# A fitted model's guesses for materials that may not exist

ML-HSE06 gives a (011) slab of triclinic Mo2VAs6O21 (P-1, triclinic) (from the bulk band edges) an ionization potential (IP) of 8.46 eV. ML-r2SCAN+rVV10 predicts that amorphous Hf74Ni19Mg7 oxide (remark: a learned potential made the glass) has a gravimetric density of 8.84 g/cm3.